Estimates, from a fitted model

Table. ML-estimated volume per atom [Å³].
MoBrN 17.91
Ag6Sb3PS5Cl16 25.8
ZnK3Cl5 28.1
CeH8C2NOF5 [P-1, triclinic] 9.62
SnMgTl2S4 25.1
ScRbIO2F5 16.92
MgKBS3 23.1
YSb2IO4 [P42_12, tetragonal] 18.03
C6H5TmO8 10.18
Sc4Yb2Ca2S11 21.2
Ir3Tl2 18.02
Ba2FeP2H8O12 10.83
Se4H6O3P6 17.80
WGaV2KO10 14.98
GdP4HO12 12.49
Ba2.9Pb0.1NaNbS6 26.5